Output of a DFT surrogate for possibly hypothetical materials (not simulated directly).

When Ag4Br3ClH20N4O20 in P1 is calculated with ML-r2SCAN+rVV10, the hole eff. mass is 10.9 mₑ. When the point defect Tc(i) in F4LiO2Tc in P1 (growth conditions giving the lowest defect formation energy) is calculated with ML-r2SCAN with HSE06 band edges (remark: further charges may be stable), the energy of defect formation with the Fermi level at the gap centre is 1.69 eV.